Approximate values: calculated results with some random noise added.

For diffusion of interstitial arsenic in Si (Fd-3m, no. 227, diamond-cubic, singly positive) (remark: In r2SCAN a form with the displaced host atom further from the guest, or the host further rearranged, lies up to 0.1 eV below the lowest compact form), the approximate r²SCAN migration barrier for 3D percolation is about 0.21 eV.
The value we adopt for the approximate HSE migration barrier height along [0 0 1] of diffusion of interstitial palladium in GeO2 (P42/mnm, no. 136, rutile, net charge 0) is about 0.4 eV.
The table lists the approximate HSE migration barrier height along [0 1 0] for diffusion of interstitial lithium in Ga2O3 (C2/m, no. 12, β-phase, singly positive) as about 0.73 eV.
We consider S migration by the interstitial mechanism in SnO (P4/nmm, tetragonal, charge 0), for which the approximate r²SCAN Em in the (0 0 1) plane is about 0.7 eV.
Our approximate r²SCAN estimate of the migration barrier for 3D percolation for diffusion of interstitial copper in Y3Al5O12 (Ia-3d, no. 230, garnet, singly positive) is 0.68 eV.
Entry for vanadium migration by the vacancy mechanism in Ir (Fm-3m, fcc, on Ir's site, paired with a vacancy of Ir): approximate r²SCAN migration barrier for 3D percolation = about 2.53 eV.
